Properties predicted by machine learning for real and hypothetical materials (not simulated directly).

- Ca₄HfZn₅ [#123]: ML-r²SCAN reflectivity for light of wavelength 450 nm 51 %
- ScZr3V8 [C2221]: ML-r²SCAN spin-orbit-corrected formation energy per atom 0.1 eV atom⁻¹
- Au7Al [Fm-3m]: ML-r²SCAN tensile modulus 56 GPa
- CdGaAsS [#24]: ML-r2SCAN+rVV10 cell volume per atom 24 Å³/atom
- CeCu₃Br₈ [#166]: ML-r2SCAN+rVV10 spin polarisation of the current -82 %
- Sr₄C₃S [#1]: ML-r²SCAN absorptance averaged over the solar spectrum in the opaque limit 73 %
- Ca15OsO16 [Im-3m]: ML-r²SCAN valence-band density-of-states effective mass 12 m_0
- Pa₂BIr₆C₃ [#162]: ML-r²SCAN lattice vibrational free energy at 50 K 47 meV/atom